Machine-learned estimates follow: all values approximate what the named method would give, and none is a calculation or measurement. Some random noise has been added.

With estimated HSE06, the trapping energy (energy released when the neutral cluster binds one more neutral interstitial) for one Ni atom in an interstitial position bound to the vacancy-dopant cluster P4V in diamond-cubic Ge (Fd-3m) is about 3.6 eV.
In the case of a defect pair of B at an interstitial site and a substitutional Pd impurity (B_i–Pd_Si) in diamond cubic Si (Fd-3m, cubic), the complex binding energy (neutral defects, energy cost of separating the pair) from estimated HSE06 is 3.6 eV.
Note that the estimated HSE06 association energy (positive means attraction) for neutral pair from neutral constituents for Ag on Ge's site next to F on Ge's site in diamond-cubic Ge (Fd-3m) is 1.5 eV.
If you need the E_bind (isolated defects minus complex) for neutral defects for B substituting for Ge adjacent to interstitial Li (B(Ge)–Li(i)) in zincblende SiGe (alloy in an ordered configuration), estimated HSE06 gives 1.0 eV.
The estimated HSE06 functional places the binding energy (positive if they attract) (between neutral defects) for Ba on Si's site next to Cd on Si's site in zinc-blende SiGe (F-43m, an ordered alloy) at about 1.0 eV.
